Estimates, from a fitted model

# ML-estimated energy gap [electron volts]; ML-estimated bulk modulus B [GPa]; ML-estimated atomic volume Ω [Å³]
Ni$_3$V$_{1.6}$Pt$_{0.4}$O$_8$ [P2$_1$/c, No. 14] 2.04 143 10.65
Zn0.98Cu1.93Si0.8755Ge0.1545Se4 1.98 73 21.3
Ce$_{0.4}$La$_{0.6}$As [Fm$\bar{3}$m, No. 225] 0.37 78 28.3
PrCdAsO 1.70 81 20.2
Cd$_{0.94}$Hg$_{0.06}$AlCrS$_4$ 1.97 77 20.0
Cs2Te0.02Sn0.98I4Br2 [Fm-3m] 1.42 10.6 41.9
Cs$_2$SBr$_4$I$_2$ 1.92 12.2 37.5
YbSbSe$_3$ [Pnma, No. 62] 0.76 44.6 26.4